Surrogate-model predictions

formula & method & remark & interfacial work of separation [J/m^2] \\
\hline
film of NdCd(100) on Cu$_{2}$CdSiTe$_{4}$(001) & ML-predicted r2SCAN+rVV10 & this method failed a lab check: work of separation & 2.2 \\
film of TaIr$_{3}$(111) on FeNi$_{3}$(111) & ML-predicted r2SCAN+rVV10 & - & 4.7 \\
C2/c YNbO4(010) on C2/c ZrMo2O8(11-1) & ML-predicted r2SCAN+rVV10 & - & 1.6 \\
film of Ca$_{4}$As$_{2}$O(001) on Hg$_{3}$S$_{2}$Cl$_{2}$(100) & ML-predicted r2SCAN+rVV10 & - & 1.4 \\
film of Ir$_{3}$Si(110) on YPd$_{3}$(110) & ML-predicted r2SCAN+rVV10 & - & 4 \\
film of MnGa(001) on IrSi(010) & ML-predicted r2SCAN+rVV10 & - & 3.8 \\
film of NiSb$_{2}$(101) on Al(100) & ML-predicted r2SCAN+rVV10 & - & 1.5 \\
film of Ta(110) on NbAu$_{2}$(10-10) & ML-predicted r2SCAN+rVV10 & - & 5.1 \\
film of MgB$_{2}$(10-10) on CaZn$_{2}$P$_{2}$(0001) & ML-predicted r2SCAN+rVV10 & this method failed a lab check: work of separation & 2 \\
film of Ba$_{2}$MgWO$_{6}$(110) on InP(110) & ML-predicted r2SCAN+rVV10 & - & 0.7 \\
Pnma Pt3Ge2(100) on Fm-3m PbS(110) & ML-predicted r2SCAN+rVV10 & this method failed a lab check: work of separation & 1.6 \\
film of Re(0001) on MgAu(111) & ML-predicted r2SCAN+rVV10 & - & 2.6 \\